Estimates, from a fitted model

# ML-estimated atomic volume [Å³]; ML-estimated room-temperature thermal conductivity [W/(m K)]; ML-estimated compression modulus [gigapascals]
Ge4Ni3SnZn3: 15.47 32.5 108
CIr: 10.64 53 311
BNb4Te8: 25.3 1.35 52
Co2H16C4O15S: 9.01 1.62 29.0
F6NaSn: 15.72 4.26 9.7
MgO9P3Rb: 13.77 1.89 60
LaGa2Pt: 20.6 13.3 101
As6CoMnN6Na2O2: 15.88 2.78 63
TcTe4H6C4: 17.30 2.08 12.1
HO4Re: 13.43 2.61 18.9
BrH16Ba3C6V2O10: 11.22 1.35 27.8
CCl3EuNa2O3: 17.79 2.12 35.6
Au2GdGe2: 19.42 18.4 102
In2K3P3: 29.2 2.41 27.4
Eu2LiO6Ru: 11.67 3.15 125
Nb0.85W0.15B2: 8.90 69 302
Cr2F9KMg (P2_1/c): 12.94 2.04 59
CaIr0.9Pt0.1O3: 11.42 4.01 175
Br5Cu2K2O3V: 23.9 0.99 17.7
Al7HoN3: 14.03 20.4 115
AuInO4Sr2: 16.00 2.74 105
Ca4SrO5: 14.50 8.1 108
TlIH10C4Se2F6: 13.76 0.97 10.6
SrH7C2RbO8: 11.06 0.89 24.6